# Neural-network predictions

When Ca4Ba3O7 (Immm, #71) is calculated with ML-r2SCAN meta-GGA (remark: without LO-TO splitting), the ω_max(Γ) is 495 cm-1. When Pt2WO6 (P-31m, #162) is calculated with ML-r2SCAN meta-GGA (remark: without LO-TO splitting), the ω_max(Γ) is 742 cm-1. When MgSe (P63mc) is calculated with ML-r²SCAN+rVV10 (remark: without LO-TO splitting), the ω_max(Γ) is 303 cm-1. When YCs6S4 (P63mc, #186) is calculated with ML-r²SCAN+rVV10 (remark: without LO-TO splitting), the ω_max(Γ) is 262 cm-1. When Ag2H2C27S3F20 (Pca21, #29) is calculated with ML-r2SCAN meta-GGA (remark: without LO-TO splitting), the ω_max(Γ) is 2321 cm-1. When Mn3Cu2S6 (C2/m, #12) is calculated with ML-r2SCAN meta-GGA (remark: without LO-TO splitting), the ω_max(Γ) is 337 cm-1. When Ca4P2O (I4/mmm) is calculated with ML-r2SCAN meta-GGA (remark: without LO-TO splitting), the ω_max(Γ) is 441 cm-1. When Zn2Sr10Sb2Te3N4 (Ccc2, #37) is calculated with ML-r²SCAN+rVV10 (remark: without LO-TO splitting), the ω_max(Γ) is 574 cm-1. When YBrF2 (Cm, #8) is calculated with ML-r2SCAN meta-GGA (remark: without LO-TO splitting), the ω_max(Γ) is 429 cm-1. We ran ML-r2SCAN meta-GGA on La2SiO4(CN2) (P-1) (remark: without LO-TO splitting) and found that its ω_max(Γ) is 2089 cm-1. When Mo4Cu3CaO12 (Im-3, #204) is calculated with ML-r2SCAN meta-GGA (remark: without LO-TO splitting), the ω_max(Γ) is 684 cm-1. We ran ML-r²SCAN+rVV10 on SnSb3S3Br5 (P1, #1) (remark: without LO-TO splitting) and found that its ω_max(Γ) is 329 cm-1.